Estimated by a model fitted to DFT

cubic BN, Cd_B substitution beside C substituting for N by estimated HSE06 → pair binding energy (C_N(0) + Cd_B(0) → C_N–Cd_B(0)) 1.47 eV
diamond (C), substitutional Ge on the C sublattice paired with a vacancy on the C site by ML-HSE06 → binding energy (positive if they attract) (Ge_C(0) + v_C(-2) → Ge_C–v_C(-2)) 8.46 eV
zinc-blende ZnSe, vacancy-mediated W_Zn (V_Zn partner) carrying total charge +2 by ML-r2SCAN → long-range migration barrier 1.95 eV
Ge-I, nearest-neighbor pair of zinc at a germanium site and a zinc atom occupying a germanium site by ML-estimated HSE06 (remark: shallow levels aren't counted) → transition level above valence band (-1/-2) 0.15 eV
2H-AlN, K at an interstitial site immediately neighbouring the Cr_i defect by estimated HSE06 → binding energy (positive if they attract) (Cr_i(0) + K_i(-1) → Cr_i–K_i(-1)) 1.28 eV
corundum (Al2O3), zirconium in place of one aluminum atom beside a silver atom occupying an aluminum site by ML-predicted HSE06 (remark: shallow levels aren't counted) → location of ε(+2/+1) above the valence band edge 0.02 eV
monoclinic ZrO2, Al on Zr's site next to B on Zr's site by ML-HSE06 → association energy for Al_Zr(-1) + B_Zr(-1) → Al_Zr–B_Zr(-2) 0.33 eV
monoclinic HfO2 (P21/c), nearest-neighbor pair of scandium at a hafnium site and boron replacing a hafnium atom by ML-HSE06 (remark: shallow levels aren't counted) → transition level above valence band (+1/0) 0.67 eV